Compound, Symmetry, Functional, Energy of cohesion [eV/atom]
Ni4BiSb3, Pm-3m, ML-r2SCAN, 3.61
PtTi2O6, Pmmn, ML-r2SCAN, 5.95
Zr3Ti4Cu2O9, "P-62m, #189", ML-r2SCAN, 6.53
Hf3Mn2Ag, "P4/mmm, #123", ML-r2SCAN, 4.70
SrPb3S4, R3, ML-r²SCAN+rVV10, 3.96
TiV2Sn, P42/mmc, ML-r2SCAN, 4.50
TiYSi, "P-6m2, #187", ML-r2SCAN, 5.08
Pt5Au3, "Cmmm, #65", ML-r2SCAN, 4.77
Ac4Be3O9, "I213, #199", ML-r2SCAN, 6.52
Sn6Al2Sb, "Immm, #71", ML-r2SCAN, 3.14
LaBaCu2Zn2, P-3m1, ML-r2SCAN, 2.95
Ba3IrO5, "Immm, #71", ML-r2SCAN, 5.35